Estimates, from a fitted model

Columns: ML-estimated coefficient of thermal conductivity [W/(m K)]; ML-estimated Young's modulus [gigapascals]; ML-estimated compression modulus [gigapascals]; ML-estimated melting point T_m [K]
Ni3MnO5: 6.9 199 179 1761
cubic AgSbO2 [Fm-3m]: 1.3 45.1 44.5 956
Bi2NiTi6: 7.4 145 110 1617
P2S7Sn2: 1.2 30.7 20.1 826
PtZrSb: 5.0 122 140 1778
Ga1.2Al0.8O3: 10 290 209 1978
SnAg2Tl6SeS4: 0.24 26.9 27.9 727
Pt2MnO4: 7.1 140 189 1561
Na2GeS3: 1.6 31.2 26.8 928
Cu3NbS3.91Se0.09: 3.8 62 43.2 1414
CoCsTe2: 1.6 32.8 25.1 1031
In2RbSe2I3: 0.48 18.4 13.3 751
La4Bi3Co3Sn2O10: 1.4 100 86 1464
BaRbF3: 1.9 44.8 38.0 1299
EuSe3: 2.5 52 38.7 1163
CoTe2O5: 2.0 57 41.1 1079